Estimates, from a fitted model

compound | ML-estimated lattice constant [Å]
Cu₁.₂₁Pd₀.₇₁₂Au₀.₀₇₃₃Ni₀.₀₀₄₇ [No. 221] | 3.56
KBiF₄ [No. 88] | 5.51
Tm₀.₁Sc₀.₂₄₂Gd₀.₀₅Ho₁.₆₀₈O₃ [No. 206] | 11.1
YMn₆Sn₅.₄₁Ge₀.₅₉ [No. 191] | 5.46
Ni₀.₁Co₁.₉O [No. 140] | 5.54
Tl2.8Mn0.2SbS4 [I-42m] | 8.8
Mn₃Cu₀.₂Ga₀.₈N₀.₉₁ [No. 221] | 4.09
RbNdS₄ [No. 125] | 6.4